Properties predicted by machine learning for real and hypothetical materials (not simulated directly)

Cs2La3Tl8Zn11In2 [#71] / ML-DFT-r2SCAN / quasi-static Q_LSPR (−ε_1/ε_2) at 633 nm 0.27
Zr2IrRhGa4 [#38] / ML-DFT-r2SCAN / quasi-static Q_LSPR (−ε_1/ε_2) at 633 nm 0.01
LaCu6In6 [#71] / ML-DFT-r2SCAN / quasi-static Q_LSPR (−ε_1/ε_2) at 633 nm 0.19
Hf3Mg4Al3FeAu4 [#35] / ML-DFT-r2SCAN / quasi-static Q_LSPR (−ε_1/ε_2) at 633 nm 0.11
Ba2In15Sb2 [#166] / ML-DFT-r2SCAN / quasi-static Q_LSPR (−ε_1/ε_2) at 633 nm 0.91
CaNi3As [#99] / ML-DFT-r2SCAN / quasi-static Q_LSPR (−ε_1/ε_2) at 633 nm 0.44
Yb2ScFe7P3 [#119] / ML-DFT-r2SCAN / quasi-static Q_LSPR (−ε_1/ε_2) at 633 nm 0.09
Y2MnCo3Sn4 [#115] / ML-DFT-r2SCAN / quasi-static Q_LSPR (−ε_1/ε_2) at 633 nm 0.03
Ni9BiPd22Pt2 [#63] / ML-DFT-r2SCAN / quasi-static Q_LSPR (−ε_1/ε_2) at 633 nm 0.63
Mg12CrBi3P2Pd6 [P21/m] / ML-DFT-r2SCAN / quasi-static Q_LSPR (−ε_1/ε_2) at 633 nm 0.11
Mg2NiO [#123] / ML-DFT-r2SCAN / quasi-static Q_LSPR (−ε_1/ε_2) at 633 nm 0.19
Mg2IrCu [#225] / ML-DFT-r2SCAN / quasi-static Q_LSPR (−ε_1/ε_2) at 633 nm 0.90
Zn3In4Ga24Ag6Rh [R3] / ML-DFT-r2SCAN / quasi-static Q_LSPR (−ε_1/ε_2) at 633 nm 0.95
ScZr4Rh [#12] / ML-DFT-r2SCAN / quasi-static Q_LSPR (−ε_1/ε_2) at 633 nm 0.14
Mg7Ga5 [#12] / ML-DFT-r2SCAN / quasi-static Q_LSPR (−ε_1/ε_2) at 633 nm 1.57
Pb3GeO [Pm-3m] / ML-DFT-r2SCAN / quasi-static Q_LSPR (−ε_1/ε_2) at 633 nm 0.11